Surrogate-model predictions

1. bulk 2H-MoS2, nearest-neighbor pair of a F interstitial and substitutional Al on the Mo sublattice: ML-HSE06 binding energy at E_F = mid-gap -0.17 eV
2. monoclinic HfO2, Sn_Hf-Mn_i complex: ML-estimated HSE06 (remark: shallow levels aren't counted) -1/-2 level relative to the VBM 4.64 eV
3. rhombohedral LaAlO3, Mo on interstitial sites carrying total charge +1: ML-estimated HSE06 energy barrier for diffusion (excluding formation) 1.62 eV
4. alpha-quartz SiO2, potassium atom at an interstitial site beside sodium at a silicon site: surrogate HSE06 binding energy (positive if they attract) (Na_Si(0) + K_i(+1) → Na_Si–K_i(+1)) 1.72 eV
5. zinc-blende GaP in F-43m, Y in place of one Ga atom beside Ge on the Ga site: surrogate HSE06 charge-neutral pair binding energy 0.06 eV
6. cubic BN, interstitial Pt [0]: ML-estimated HSE06 energy barrier for diffusion (excluding formation) 1.26 eV
7. hafnon, HfSiO4, Ti on Hf's site next to interstitial Cu: ML-predicted HSE06 equilibrium binding energy at mid-gap 0.94 eV
8. silicon, first-neighbour pair formed by Mg occupying one Si site and Te at a site normally held by Si: ML-estimated HSE06 (remark: shallow levels aren't counted) +1/0 level relative to the VBM 0.06 eV
9. GaN in P63mc, migration of interstitial Mn, wurtzite, charge +3: ML-predicted r2SCAN long-range migration barrier 1.29 eV
10. MgO in Fm-3m, nearest-neighbour configuration of a vacant O site and Nb on the Mg sublattice: ML-predicted HSE06 (remark: shallow levels aren't counted) 0/-1 level, VBM-referenced 6.27 eV
11. Hf0.5Zr0.5O2 in hafnia's polar orthorhombic form, with Hf and Zr in alternate (001) planes, N on the O sublattice paired with the B_Hf substitutional defect at nearest-neighbour distance: ML-HSE06 complex binding energy for total charge +6 4.48 eV
12. SiC in P63mc, vanadium migration by the vacancy mechanism, 4H, on C's site, paired with a vacancy of C, charge +2: ML-predicted r²SCAN migration barrier 4.31 eV